* Mn₂Bi₃Pd₃O₁₂ in Cc: ML-r²SCAN (remark: without LO-TO splitting) highest zone-center phonon 621 cm-1
* Mg₂As₂O₅ in C2/m: ML-r2SCAN+U (remark: without LO-TO splitting) highest zone-center phonon 805 cm-1
* Ti₆TlNi₇Sb₄ in Cm: ML-r²SCAN (remark: without LO-TO splitting) highest zone-center phonon 275 cm-1
* RbOsF₆ in R3̄: ML-r²SCAN (remark: without LO-TO splitting) highest zone-center phonon 670 cm-1
* K₄MgPu₃O₁₂ in Im3̄m: ML-r2SCAN+U (remark: without LO-TO splitting) highest zone-center phonon 718 cm-1
* SrLi₃Mn₅P₃O₁₉ in P1̄: ML-r2SCAN+U (remark: without LO-TO splitting) highest zone-center phonon 1082 cm-1
* orthorhombic MnNiSi: ML-r²SCAN (remark: without LO-TO splitting) highest zone-center phonon 426 cm-1
* Na₂UB₂O₇ in C2/c: ML-r²SCAN (remark: without LO-TO splitting) highest zone-center phonon 1370 cm-1
* Sn₂CrSe₆ in C2/m: ML-r2SCAN+rVV10 (remark: without LO-TO splitting) highest zone-center phonon 256 cm-1
* Sm₉Ga₂Sn₁₅O₆ in I4/mcm: ML-r2SCAN+rVV10 (remark: without LO-TO splitting) highest zone-center phonon 412 cm-1
* C₁₄H₁₄CuN₄O₈ in P1̄: ML-r²SCAN (remark: without LO-TO splitting) highest zone-center phonon 3512 cm-1
* Cu₂Hg₃Ga₂Se₂Cl₆ in P1̄: ML-HSEsol (remark: without LO-TO splitting) highest zone-center phonon 369 cm-1
* NiHf(SO₄)₃ in R3c: ML-r2SCAN+U (remark: without LO-TO splitting) highest zone-center phonon 1361 cm-1
* Sr₃Ni₂Sn₂RhO₁₁ in P3̄m1: ML-r2SCAN+U (remark: without LO-TO splitting) highest zone-center phonon 719 cm-1
* C₆H₄N₄S in P4̄3m: ML-HSE (remark: without LO-TO splitting) highest zone-center phonon 3263 cm-1
* barium ethanedioate in Pmna: ML-r²SCAN (remark: without LO-TO splitting) highest zone-center phonon 1704 cm-1
* FeInIrS5 in P2/m: ML-r2SCAN+rVV10 (remark: without LO-TO splitting) highest zone-center phonon 412 cm-1
* Rb3MoO3(ClO4) in C2/m: ML-r²SCAN (remark: without LO-TO splitting) highest zone-center phonon 1054 cm-1
* Ra₂UTiO₆ in I4/mmm: ML-r2SCAN+U (remark: without LO-TO splitting) highest zone-center phonon 690 cm-1
* Na₂BaCoV₂O₈ in P3̄: ML-r2SCAN+U (remark: without LO-TO splitting) highest zone-center phonon 920 cm-1
* Bi₂Na₃F₈ in P1̄: ML-r2SCAN+U+rVV10 (remark: without LO-TO splitting) highest zone-center phonon 416 cm-1
* Na₃Cu₂AuO₆ in C2/m: ML-r2SCAN+U (remark: without LO-TO splitting) highest zone-center phonon 576 cm-1
* Gd2FeMnO6 in Cmcm: ML-r2SCAN+U (remark: without LO-TO splitting) highest zone-center phonon 680 cm-1
* TiWSe₂S₂ in P6̄m2: ML-r2SCAN+U+rVV10 (remark: without LO-TO splitting) highest zone-center phonon 414 cm-1
* Cs₂Ge₂O₅ in C2/c: ML-r2SCAN+rVV10 (remark: without LO-TO splitting) highest zone-center phonon 889 cm-1
* chromium(III) tantalate in P2/c: ML-r2SCAN+U (remark: without LO-TO splitting) highest zone-center phonon 843 cm-1
* Ag₃VSe₄ in P4̄3m: ML-r2SCAN+rVV10 (remark: without LO-TO splitting) highest zone-center phonon 308 cm-1
* Ba3TiO5 in R3c: ML-r²SCAN (remark: without LO-TO splitting) highest zone-center phonon 760 cm-1
* VFe₅N₂O₁₁F₇ in P1: ML-r2SCAN+U (remark: without LO-TO splitting) highest zone-center phonon 1593 cm-1
* BaSr₇Sc₈Ga₈Ti₈O₄₈ in F4̄3m: ML-PBE0 (remark: without LO-TO splitting) highest zone-center phonon 816 cm-1
* CaSnB₁₂ in P6₃/mmc: ML-r²SCAN (remark: without LO-TO splitting) highest zone-center phonon 1143 cm-1
* VIrSi in F4̄3m: ML-HSEsol (remark: without LO-TO splitting) highest zone-center phonon 341 cm-1